Crystal & Method & Remark & Result \\
\hline
Ia-3 In2O3(110) on F-43m SiGe(110) & ML-r2SCAN+rVV10 with HSE06 band edges & - & VBO (In$_2$O$_3$ relative to SiGe) -3.02 eV \\
hexagonal BaAgP(11$\bar{2}$0)/tetragonal Si$_3$Ge(210) [diamond structure (310)] stack & ML-r2SCAN+rVV10 with HSE06 band edges & - & VBO (BaAgP relative to Si$_3$Ge) -0.06 eV \\
hexagonal GaN(11$\bar{2}$0)/tetragonal BaTiO$_3$(110) stack & ML-r2SCAN+rVV10 with HSE06 band edges & - & VBO (GaN relative to BaTiO$_3$) 1.76 eV \\
cubic ZnGa$_2$O$_4$(110)/monoclinic HfS$_3$(001) stack & ML-r2SCAN+rVV10 with HSE06 band edges & - & VBO (ZnGa$_2$O$_4$ relative to HfS$_3$) -1.41 eV \\
orthorhombic LaFeO$_3$(100)/cubic AlAs(110) stack & ML-r2SCAN+rVV10 with HSE06 band edges & - & VBO (LaFeO$_3$ relative to AlAs) -2.44 eV \\
hexagonal GdInO$_3$(11$\bar{2}$0)/orthorhombic Mg$_2$SiO$_4$(101) stack & ML-r2SCAN+rVV10 with HSE06 band edges & 4f levels left out & VBO (GdInO$_3$ relative to Mg$_2$SiO$_4$) 0.30 eV \\
cubic PbTe(100)/cubic Si(100) stack & ML-r2SCAN+rVV10 with HSE06 band edges & - & VBO (PbTe relative to Si) -0.01 eV \\
orthorhombic Ag$_2$GeS$_3$(110)/cubic C(100) stack & ML-r2SCAN+rVV10 with HSE06 band edges & - & VBO (Ag$_2$GeS$_3$ relative to C) 0.32 eV \\
cubic YN(100)/cubic Si(110) stack, fit 2 & ML-r2SCAN+rVV10 with HSE06 band edges & - & VBO (YN relative to Si) -0.61 eV \\
P-3m1 MgCl2(0001) on P-3m1 Nd2O2Se(0001) & ML-r2SCAN+rVV10 with HSE06 band edges & 4f levels left out & VBO (MgCl$_2$ relative to Nd$_2$O$_2$Se) -4.51 eV \\
I4/mmm SnF4(001) on F-43m BN(110) & ML-r2SCAN+rVV10 with HSE06 band edges & - & VBO (SnF$_4$ relative to BN) -4.04 eV \\
orthorhombic TlAgTe(101)/rhombohedral ZnPtF$_6$(01$\bar{1}$2) stack & ML-r2SCAN+rVV10 with HSE06 band edges & - & VBO (TlAgTe relative to ZnPtF$_6$) 3.51 eV \\
cubic KMgF$_3$(100)/SiC(110) (F$\bar{4}$3m) stack & ML-r2SCAN+rVV10 with HSE06 band edges & - & VBO (KMgF$_3$ relative to SiC) -5.12 eV \\
P212121 BaSiO3(001) on P42/mnm GeO2(110) & ML-r2SCAN+rVV10 with HSE06 band edges & - & VBO (BaSiO$_3$ relative to GeO$_2$) 0.03 eV \\
pyrochlore La$_2$Zr$_2$O$_7$(110)/tetragonal CuGaS$_2$(101) stack & ML-r2SCAN+rVV10 with HSE06 band edges & - & VBO (La$_2$Zr$_2$O$_7$ relative to CuGaS$_2$) -2.08 eV \\
hexagonal MoSe$_2$(0001)/cubic KZnF$_3$(100) stack & ML-r2SCAN+rVV10 with HSE06 band edges & - & VBO (MoSe$_2$ relative to KZnF$_3$) 2.44 eV \\
cubic PbSe(110)/cubic Dy$_2$O$_3$(110) stack & ML-r2SCAN+rVV10 with HSE06 band edges & 4f levels left out & VBO (PbSe relative to Dy$_2$O$_3$) 2.51 eV \\
R-3c GaF3(0001) on R-3c InF3(0001) & ML-r2SCAN+rVV10 with HSE06 band edges & - & VBO (GaF$_3$ relative to InF$_3$) -0.41 eV \\
P-3m1 La2O3(01-11) on Fd-3m C(110), fit 2 & ML-r2SCAN+rVV10 with HSE06 band edges & - & VBO (La$_2$O$_3$ relative to C) -0.85 eV \\
tetragonal BaTe$_3$(100)/tetragonal CuGaS$_2$(103) stack & ML-r2SCAN+rVV10 with HSE06 band edges & - & VBO (BaTe$_3$ relative to CuGaS$_2$) -0.07 eV \\
P63/mmc MoSe2(0001) on C2/c CaAl4O7(100) & ML-r2SCAN+rVV10 with HSE06 band edges & - & VBO (MoSe$_2$ relative to CaAl$_4$O$_7$) 1.69 eV \\
cubic HfO$_2$(110)/trigonal MgBr$_2$(0001) stack & ML-r2SCAN+rVV10 with HSE06 band edges & - & VBO (HfO$_2$ relative to MgBr$_2$) 1.70 eV \\
cubic CoAl$_2$O$_4$(100)/orthorhombic PbZrO$_3$(100) stack & ML-r2SCAN+rVV10 with HSE06 band edges & - & VBO (CoAl$_2$O$_4$ relative to PbZrO$_3$) -1.03 eV \\
monoclinic ZrS$_3$(001)/β-PbF$_2$(110) stack, fit 2 & ML-r2SCAN+rVV10 with HSE06 band edges & - & VBO (ZrS$_3$ relative to PbF$_2$) 0.39 eV \\
hexagonal InN(10$\bar{1}$0)/rock-salt LiF(100) stack & ML-r2SCAN+rVV10 with HSE06 band edges & - & VBO (InN relative to LiF) 4.36 eV \\
cubic KCl(110)/hexagonal BeO(10$\bar{1}$0) stack, fit 2 & ML-r2SCAN+rVV10 with HSE06 band edges & - & VBO (KCl relative to BeO) 0.25 eV \\
P-3m1 HfSe2(0001) on R-3 NiTiO3(0001) & ML-r2SCAN+rVV10 with HSE06 band edges & - & VBO (HfSe$_2$ relative to NiTiO$_3$) 0.55 eV \\
rhombohedral CdCl$_2$(0001)/tetragonal Rb$_2$CaH$_4$(001) stack, fit 2 & ML-r2SCAN+rVV10 with HSE06 band edges & - & VBO (CdCl$_2$ relative to Rb$_2$CaH$_4$) -3.84 eV \\
trigonal Mg$_3$Nb$_6$O$_{11}$(0001)/olivine-type Ca$_2$GeO$_4$(101) stack & ML-r2SCAN+rVV10 with HSE06 band edges & - & VBO (Mg$_3$Nb$_6$O$_{11}$ relative to Ca$_2$GeO$_4$) 3.96 eV \\
cubic MgAl$_2$O$_4$(100)/trigonal SrMg$_2$N$_2$(10$\bar{1}$1) stack & ML-r2SCAN+rVV10 with HSE06 band edges & - & VBO (MgAl$_2$O$_4$ relative to SrMg$_2$N$_2$) -3.56 eV \\
PbFCl-type BaHCl(001)/rhombohedral KHoS$_2$(10$\bar{1}$1) stack & ML-r2SCAN+rVV10 with HSE06 band edges & 4f levels left out & VBO (BaHCl relative to KHoS$_2$) -0.49 eV \\
F-43m SiGe(110) on I222 Ag2BaSnSe4(010) & ML-r2SCAN+rVV10 with HSE06 band edges & - & VBO (SiGe relative to Ag$_2$BaSnSe$_4$) -0.12 eV \\